Task: estimate the ML-r2SCAN result for Ca4In7Pd8Te2 (P-62m, hexagonal).
Answer: unscreened plasma frequency 3.47 eV

Task: estimate the ML-HSE06 result for a (112) slab of O14STe4Yb2 (P-1, triclinic) (from the bulk band edges).
Answer: E_vac − E_VBM 8.08 eV

Task: estimate the ML-HSE06 result for Cl3OTa (P63/m, hexagonal).
Answer: predicted band gap 4.39 eV

Task: estimate the ML-r²SCAN+rVV10 result for N12Sc3Sr12Y (R3m, rhombohedral).
Answer: modulus of elasticity in shear 25.9 GPa